Machine-learning estimates, not calculations

zinc-blende InP, Al_In substitutional defect as a nearest neighbour of the As_In substitutional defect by surrogate HSE06 => binding energy at E_F = the valence band's top -0.02 eV
monoclinic HfO2 (P21/c), substitutional C on the O site with I at a site normally held by O as its nearest neighbour by estimated HSE06 => binding energy (positive if they attract) (C_O(+1) + I_O(+1) → C_O–I_O(+2)) 1.32 eV
In0.5Ga0.5As, with In and Ga in alternate (001) planes (the real alloy is mostly random), one Ag atom in place of a host In atom as a nearest neighbour of Sc on the In sublattice by estimated HSE06 => energy gain upon Ag_In(-1) + Sc_In(0) → Ag_In–Sc_In(-1) 0 eV
Si-I, nearest-neighbor pair of a manganese interstitial and a C_Si substitution by estimated HSE06 => stabilization energy of the pair in C_Si(0) + Mn_i(0) → C_Si–Mn_i(0) 0.19 eV
beta-Ga2O3 (C2/m), nearest-neighbor pair of a Li_i interstitial and an extra, interstitial Fe atom by ML-HSE06 => binding energy of the pair in charge state +3 -0.57 eV
4H-SiC, Li interstitial adjacent to the Si-on-C substitution by ML-predicted HSE06 => binding energy (positive if they attract) (Si_C(0) + Li_i(-1) → Si_C–Li_i(-1)) 0.52 eV
bixbyite In2O3 (Ia-3), Zn on the In sublattice paired with a single Cu interstitial at nearest-neighbour distance by estimated HSE06 => charge-conserving binding energy for Zn_In(0) + Cu_i(+2) → Zn_In–Cu_i(+2) 1.5 eV
2H-WSe2 (P63/mmc), Li-on-W substitution with Si on the W sublattice as its nearest neighbour by surrogate HSE06 => pair binding energy (Li_W(0) + Si_W(0) → Li_W–Si_W(0)) 0.88 eV
rutile GeO2 (P42/mnm), nearest-neighbor pair of a scandium atom occupying a germanium site and chlorine in place of one oxygen atom by ML-predicted HSE06 => binding energy (positive if they attract) (Cl_O(+1) + Sc_Ge(-1) → Cl_O–Sc_Ge(0)) 0.64 eV
zinc-blende GaAs, Ba on Ga's site next to Si on Ga's site by surrogate HSE06 => charge-neutral pair binding energy 1.55 eV
wurtzite AlN, Zr_Al substitution beside a Ga atom occupying a N site by estimated HSE06 => binding energy (positive if they attract) (Ga_N(-2) + Zr_Al(0) → Ga_N–Zr_Al(-2)) 1.11 eV
alpha-GaN, complex of K at an interstitial site and one Fe atom in place of a host Ga atom at nearest-neighbour separation by ML-estimated HSE06 => Fermi-level-dependent binding energy at the valence band's top 0.11 eV
hexagonal BN, Cl occupying one N site and one Be atom in place of a host B atom on neighbouring sites by surrogate HSE06 => binding energy with pair and constituents neutral 5.29 eV
diamond, Zn on the C sublattice as a nearest neighbour of the S-on-C substitution by ML-estimated HSE06 => neutral complex dissociation energy 7.39 eV
alpha-Al2O3 (R-3c), Li_i defect and the Zr_Al substitutional defect side by side by ML-HSE06 => equilibrium binding energy at mid-gap -0.34 eV
wurtzite ZnO, nearest-neighbor pair of Sr on the Zn site and a Be atom occupying a Zn site by ML-HSE06 => binding energy associated with Be_Zn(0) + Sr_Zn(0) → Be_Zn–Sr_Zn(0) 0.32 eV
zircon, ZrSiO4, La occupying one Zr site and Sc at a site normally held by Zr on neighbouring sites by surrogate HSE06 => E_B (neutral) 0.43 eV
wurtzite BeO, Be atom occupying an O site paired with K at a Be site by ML-estimated HSE06 => equilibrium binding energy at mid-gap 3.34 eV
α-quartz SiO2, Te substituting for O next to C substituting for Si by surrogate HSE06 => binding energy (positive if they attract) (C_Si(-2) + Te_O(0) → C_Si–Te_O(-2)) 2.9 eV
rock-salt MgO, Li_Mg-Zn_Mg complex by ML-predicted HSE06 => binding energy evaluated at the valence band's top 0.45 eV
β-Si3N4, Li_Si substitution paired with Sr replacing a Si atom by surrogate HSE06 => binding energy (positive if they attract) (Li_Si(-1) + Sr_Si(-1) → Li_Si–Sr_Si(-2)) 1.64 eV
bulk 2H-MoS2, Sn at a site normally held by Mo next to Ta on the Mo sublattice by ML-HSE06 => binding energy when E_F lies at mid-gap -0.5 eV
Hf0.5Zr0.5O2 in hafnia's polar orthorhombic form, with Hf and Zr in alternate (001) planes, vacancy of Hf next to interstitial Mn by estimated HSE06 => binding energy (attraction positive) for v_Hf(-4) + Mn_i(-1) → v_Hf–Mn_i(-5) 0.44 eV
hexagonal La2O3, Al_La-Co_i complex by ML-estimated HSE06 => binding energy associated with Al_La(0) + Co_i(+3) → Al_La–Co_i(+3) 0.87 eV
rutile SnO2, nearest-neighbor pair of an O vacancy and substitutional C on the Sn sublattice by ML-predicted HSE06 => binding energy (Fermi level at the conduction band's bottom) 1.18 eV
zinc-blende Si0.5Ge0.5 (F-43m), pair made of a substitutional phosphorus impurity at the silicon site and a vanadium interstitial, an ordered alloy by surrogate HSE06 => binding energy (positive if they attract) (P_Si(+1) + vanadium_i(+1) → P_Si–vanadium_i(+2)) -0.17 eV
InGaZnO4 (P2/m), Sn on the Ga sublattice next to the Ag-on-Zn substitution, an ordered alloy by estimated HSE06 => binding energy (positive if they attract) (Ag_Zn(0) + Sn_Ga(+1) → Ag_Zn–Sn_Ga(+1)) 0.08 eV